Pt3Ba/a-HfO2 interface by ML-r2SCAN (remark: a learned potential made the glass) => unrelaxed work of separation 1.78 J/m2
Rh3Cr/a-HfO2 interface by ML-r2SCAN (remark: a learned potential made the glass) => unrelaxed work of separation 1.96 J/m2